| crystal | method | remark | formation energy per atom (E_form) [eV atom⁻¹] |
|---|---|---|---|
| melt-quenched amorphous Ga2O3/WO3-doped SnO2 (14.9 mol% Ga2O3 and 3.4 mol% WO3) | ML-r2SCAN+rVV10 | a learned potential made the glass | -1.81 |